Estimates, from a fitted model

Columns: ML-estimated electrical resistivity [μΩ cm]; ML-estimated average atomic volume [Å³]; ML-estimated thermal conductivity [W m⁻¹ K⁻¹]
Fe₆Ge is 45.8, 12.01, 20.1
Nd₀.₂La₀.₈ is 79, 36.5, 10.3
Ce0.02Sr0.98Ge2 is 92, 25.4, 2.02
TlOs₂O₆ (Fd-3m) is 373, 13.80, 4.63
Ga₂Nb is 65, 16.36, 15.7
Pd₂TmSi is 82, 16.84, 10.9
InRhY is 54, 21.0, 15.6
NiKAs is 81, 23.8, 9.7
V₂Ga is 59, 14.04, 15.0
Ru₄Pd₂O is 30.9, 13.27, 28.3
B₂Be₂₆Ru₃Yb₃ is 72, 10.13, 11.8
Tc₂Y₁₅As₁₂ is 118, 23.3, 3.05
Mn₄Ba₁₁N₁₂ is 225, 22.0, 1.36
FeO₂Pd is 11.2, 11.30, 78
Bi₂CMo₂ (P6₃/mmc) is 89, 19.04, 11.6
La₃Ni₂B₂N₂.₇₅₅S₀.₁₄₅ is 73, 14.57, 13.5
EuMnSi3 is 187, 17.25, 4.57
Ni₂La₂B is 97, 18.98, 8.6
GaZn₅Sc₆ is 43.1, 18.90, 20.6
Sr16Al10O3 is 129, 29.6, 1.63
NbClGe is 89, 19.32, 7.7
NiLi is 8.0, 11.74, 98
IrAlSm is 78, 19.57, 11.6
Fe3Te2 is 283, 18.33, 4.75
Bi₂Pd₂Ce is 85, 23.6, 9.7
Cd₂LuNd₄CsGe₅ is 117, 26.0, 2.32
Nb₃FeSe₆ is 392, 19.77, 2.21
Pt₂Ti₄N is 206, 13.89, 3.92
ScGePd₂ is 96, 15.85, 9.8
ScPAu is 81, 17.52, 3.50
Al₄FeGd₂Te₂ (I4/mmm) is 152, 21.5, 3.37
GaTlY is 60, 23.5, 14.0